Predictions of a model fitted to DFT for possibly hypothetical materials (not simulated directly):

[ML-DFT (PBEsol)] monoclinic SrCo₂O₁₂ in Cm, no. 8 (remark: without LO-TO splitting): maximum zone-center phonon frequency (no LO-TO splitting) = 1387 1/cm